Approximate values: calculated results with some random noise added.

For the energy barrier for three-dimensional migration for diffusion of interstitial Sb in boron nitride (F4̄3m, no. 216, zinc-blende, q = -1), the approximate HSE06 value is about 5.6 eV.
Modelling B migration by the interstitial mechanism in Si2N2O (Cmc21, orthorhombic, charge -1) with approximate HSE06, one finds that the migration barrier in the (0 0 1) plane is 3.1 eV.
The approximate r²SCAN energy barrier for three-dimensional migration for diffusion of interstitial vanadium in carborundum (F4̄3m, no. 216, 3C, q = 0, unpaired electrons: 5) (remark: In r2SCAN, at the highest saddle, a mostly filled level lies 0.13 eV above the host's conduction edge, so with that method's gap the defect may not hold this charge there; If the spin changes on the way, to 3 unpaired electrons, the barrier in r2SCAN could be as low as 2.88 eV; If the spin changes on the way, to 3 unpaired electrons, the barrier in HSE06 could be as low as 2.90 eV; If the spin changes on the way, to 1 unpaired electrons, the barrier in r2SCAN in the smaller cell could be as low as 3.09 eV) is 3.6 eV.
For diffusion of interstitial Zn in magnesium monoxide (Fm3̄m, no. 225, rock-salt, q = 0), the energy barrier for three-dimensional migration expected from approximate HSE06 is about 0.69 eV.
The migration energy along [0 0 1] for diffusion of interstitial Br in silicon(IV) oxide (P3₂21, no. 154, α-quartz, q = +1), according to approximate r²SCAN, is about 0.07 eV.
Turning to diffusion of interstitial Ar in boron nitride (P6₃/mmc, no. 194, hexagonal, q = 0), the approximate HSE06 migration barrier in the (0 0 1) plane amounts to 0.49 eV.
The migration energy along [0 1 0] for diffusion of interstitial Fe in indium gallium zinc oxide (P2/m, no. 10, ordered crystalline, q = +3, unpaired electrons: 5), according to approximate HSE06, is 1.4 eV.
Applied to B migration by the interstitial mechanism in Cu (Fm-3m, fcc), approximate r²SCAN gives the energy barrier for three-dimensional migration as about 1.25 eV.
Next is diffusion of interstitial Zr in boron nitride (F4̄3m, no. 216, zinc-blende, q = +4) (remark: In r2SCAN a form with the displaced host atom further from the guest, or the host further rearranged, lies up to 0.6 eV below the lowest compact form), where approximate HSE06 puts the energy barrier for three-dimensional migration at 3.93 eV.
